Rough figures, taken from calculations and perturbed at random.

The approximate r²SCAN prediction for the unrelaxed work of separation of Rh deposited on amorphous SiO₂ (remark: a learned potential made the glass) is about 0.8 J/m².
Note that the approximate HSE06 binding energy (positive if they attract) (between neutral defects) for the F_{O}-Sn_{In} associate in c-indium oxide is -0.81 eV.
The transition level above valence band (0/-1) obtained with approximate HSE06 for the F_{O}-V_{Mg} associate in periclase (magnesium oxide) is about 1.20 eV.
Approximate HSE06 puts the segregation energy (from the interior of Ge) for As_Ge or As_Si at the Si₀.₅Ge₀.₅/Ge(001) heterointerface (1.55 × 10¹⁴ atoms per square centimeter) (remark: the alloy is an ordered stand-in) at -0.1 eV.
